Estimates, from a fitted model

Each compound, then its ML-estimated fundamental gap [eV]
Hg2Ge0.75Sn0.25S4 | 2.08
Y0.98Er0.02O1.4H0.2 (Fm-3m) | 5.01
Co0.94Ir0.06V2O6 | 1.34
BiSI0.01Cl0.99 | 1.89
lutetium holmium vanadium oxide Lu0.6Ho0.4VO4 | 3.66
SiH3Cl | 6.98
NaSrHg3PS7 | 2.62
AgH8C2S2BrN4 | 3.66
neodymium erbium copper oxide Nd0.94Er0.06CuO2 | 3.25
AgS2 | 1.63
RbSrAsS4 | 2.85
LaSb3Cd3 | 0.14
barium lithium telluride BaLi2Te2 | 2.80
bismuth gallium arsenide Bi0.07GaAs0.93 | 0.99
rubidium sodium iron chloride Rb2NaFeCl6 | 2.20
strontium gadolinium niobium oxide Sr2GdNbO6 | 3.98
Na0.1K0.9Ag2PS4 | 2.91
niobium tin selenide Nb2SnSe7 | 0.71
monoclinic holmium copper osmium oxide HoCuOs2O8 (No. 13) | 0.69
SrLi1.8Ag0.2Ti6O14 | 3.09
titanium copper tin selenide TiCuSnSe4 | 0.48
cesium bismuth sulfide Cs9Bi13S24 | 1.31
lutetium neodymium vanadium oxide Lu0.52Nd0.48VO4 | 3.57
Ba2HgTe5 | 0.95
VHg2BiW3O15 | 2.91
K3Bi2Br9 | 2.63
titanium gallium selenide Ti0.4Ga0.6Se3 | 1.22
strontium mercury sulfide SrHgS2 | 2.17
iron mercury cobalt oxide Fe0.16Hg0.84Co2O4 | 1.54
K2In6Ge3Te14 | 1.25
thallium lead mercury iodide Tl4Pb0.8Hg0.2I6 | 2.33
As0.7H12N2O19P3.3Sb4 | 4.07